Estimates, from a fitted model

# ML-estimated volume per atom [Å³/atom]; ML-estimated bulk modulus [GPa]; ML-estimated formation enthalpy [eV/atom]; ML-estimated thermal expansion coefficient [10⁻⁶/K]; ML-estimated elastic modulus [gigapascals]
F9OPSe | 14.5, 9.6, -2.09, 29.7, 15.0
Ho6LuSi11Rh5 | 17.6, 133, -0.98, 10.6, 178
Cd3Ga3Ho3Li12Zr2 | 19.6, 41.9, -0.26, 20.8, 59
O3SmZr | 13.5, 158, -3.76, 8.0, 216
FLi2NiO4P (Pnma, no. 62) | 9.9, 90, -2.47, 14.2, 130
As2K2Sn | 33, 20.4, -0.48, 25.6, 25.3
ErCoTe2ClO6 | 16.0, 50, -1.83, 13.9, 67
BaCrF4O | 14.2, 49.4, -3.28, 16.3, 62